Approximate values from a learned model (not first-principles results)

According to ML-HSE, EuZrTi2O7 [C2] has a predicted least direct gap of 1.37 eV.

At the ML-r2SCAN+rVV10 level, AlNS2Cl4 [R-3] shows a predicted least direct gap of 2.20 eV.

At the ML-r²SCAN level, CoRuO3 [R32] shows a predicted least direct gap of 0.33 eV.

According to ML-r2SCAN+U, CeCoF6 [Fm-3m] has a predicted least direct gap of 1.28 eV.

According to ML-r²SCAN, BaZrSn2O7 [I4_1md] has a predicted least direct gap of 2.94 eV.

According to ML-HSE, C10H10LiCl5Sb2 [Ibam] has a predicted least direct gap of 3.70 eV.

At the ML-HSE level, GeZr3O8 [Pmma] shows a predicted least direct gap of 5.12 eV.

At the ML-r2SCAN+rVV10 level, C8H6N6SnZn [C2/c] shows a predicted least direct gap of 3.79 eV.